LaY3Zn4As4O4 (P4/nmm) was studied in ML-DFT (r2SCAN), where its isotropic average of the lattice thermal conductivity tensor at room temperature without isotopic disorder (phonon Boltzmann equation, r2SCAN meta-GGA) equals 4 W m⁻¹ K⁻¹. Be2SiSe4 (I-4) (temperature: 300) was studied in ML-DFT (r2SCAN), where its isotropic average of the lattice thermal conductivity tensor at room temperature without isotopic disorder (phonon Boltzmann equation, r2SCAN meta-GGA) equals 23 W m⁻¹ K⁻¹. NaScTe2 (R-3m) (absolute temperature 300 K) was studied in ML-r2SCAN+rVV10, where its κL (isotopically pure) equals 3.1 W m⁻¹ K⁻¹. Within ML-DFT (r2SCAN), Cs2HoSbSF6 (Pmm2) (absolute temperature 300 K) is found to have a κL (isotopically pure) of 0.7 W m⁻¹ K⁻¹. thallium(I) iodate (R3m) (absolute temperature 300 K) was studied in ML-DFT (r2SCAN), where its κL (isotopically pure) equals 0.7 W m⁻¹ K⁻¹. Zn2HgSiTeS3 (Cm) was studied in ML-DFT (r2SCAN), where its isotropic average of the lattice thermal conductivity tensor at room temperature without isotopic disorder (phonon Boltzmann equation, r2SCAN meta-GGA) equals 1.3 W m⁻¹ K⁻¹. NdEr3S6 (P21/m) (absolute temperature 300 K) was studied in ML-DFT (r2SCAN), where its κL (isotopically pure) equals 4 W m⁻¹ K⁻¹. CaTaS2N (Pmc21) (at 300 K) was studied in ML-DFT (r2SCAN), where its κL (isotopically pure) equals 4 W m⁻¹ K⁻¹.